A fitted model's guesses for possibly hypothetical materials (not simulated directly):

When SrAs(10-10) (P-62m) on a niobium dioxide (101) (I41/a) substrate is calculated with ML-r²SCAN+rVV10 (remark: this method failed a lab check), the ideal work of separation is 1.56 J/m². We ran ML-r²SCAN+rVV10 on C2/m Ga4GeO8(001) on I41/amd BaCu2O2(001) (remark: this method failed a lab check) and found that its ideal work of separation is 1.23 J/m².